Predictions of a model fitted to DFT for materials that may not exist (not simulated directly).

When MgBi$_{2}$S$_{4}$ (R-3m) is calculated with ML-r2SCAN and r2SCAN+rVV10, the static permittivity is 40.
When amorphous B69Zn12Nb11Te8 oxide is calculated with ML-r2SCAN+rVV10 (remark: a learned potential made the glass), the Young's modulus is 45 GPa.